Output of a DFT surrogate for materials that may not exist (not simulated directly)

- elemental manganese (I-43m, cubic), dilute Ag solute: ML-DFT-r2SCAN ΔH_sol (elemental solute reference) 0.33 eV